According to ML-HSE06, the (010) surface of Na3Y2(BO3)3 (Amm2) (from the bulk band edges) has an ionization potential of 5.71 eV.